Surrogate-model predictions

| Compound | Symmetry | Case | Method | Remark | Result |
|---|---|---|---|---|---|
| cubic yttria | - | carbon replacing oxygen next to tungsten replacing yttrium (C(O)–W(Y)) | ML-DFT-HSE06 | - | binding energy Eb ((C(O)-W(Y))^{•••••••} from C(O)^{••••} + W(Y)^{•••}, positive means attraction) -1.67 eV |
| α-quartz silicon dioxide | - | copper replacing silicon next to phosphorus replacing oxygen (Cu(Si)–P(O)) | ML-DFT-HSE06 | shallow levels aren't counted | transition level ε(3-/4-) measured from the VBM 6.83 eV |
| monoclinic hafnia | P2_1/c, no. 14 | arsenic replacing hafnium next to copper replacing hafnium (As(Hf)–Cu(Hf)) | ML-estimated DFT-HSE06 | - | binding energy Eb (EF = Ev + Eg/2, positive means attraction) 1.01 eV |
| zinc blende gallium(III) arsenide | F-43m, no. 216 | carbon replacing gallium next to an interstitial nickel atom (C(Ga)–Ni(i)) | ML-estimated DFT-HSE06 | - | binding energy Eb (neutral defects, positive means attraction) 0.56 eV |
| Ge | Fd-3m | Hf migration by the interstitial mechanism, diamond-cubic, charge 0 | ML-estimated DFT-r2SCAN | - | migration barrier 1.72 eV |
| rutile stannic oxide | P4_2/mnm, no. 136 | nitrogen replacing oxygen next to an interstitial fluorine atom (N(O)–F(i)) | ML-predicted DFT-HSE06 | - | binding energy Eb (p-type limit, EF = Ev, positive means attraction) 1.41 eV |
| 3C-silicon carbide | F-43m, no. 216 | Vac(Si)-mediated Na(Si) diffusion, +1 charge state | ML-DFT-r2SCAN | - | migration barrier 5.34 eV |
| diamond cubic silicon | Fd-3m, no. 227 | single vacancy next to an interstitial nitrogen atom (Vac(Si)–N(i)) | ML-DFT-HSE06 | shallow levels aren't counted | acceptor ionization energy (0/-) 0.78 eV |